ML-r2SCAN gives In6MgSr [P4/mmm, no. 123] a bulk elastic modulus of 40.2 GPa.